Within ML-r2SCAN+U, LiCrSiO₄ (Cmcm, orthorhombic) is found to have a G of 93 GPa.